Estimates for ideal, clean interfaces

At the ML-predicted r²SCAN+rVV10 level, the Cu(001)–ZnO(11−20) (wurtzite structure) interface (remark: this method failed a lab check: a work of adhesion's change between two substrates) shows a work of separation of 1.52 J/m².